Machine-learning estimates, not calculations

Calculations on orthorhombic LaRh (010)/cubic cesium auride (110) with estimated r2SCAN+rVV10 (remark: this method failed a lab check: work of separation) yield a work of separation of 0.9 J/m².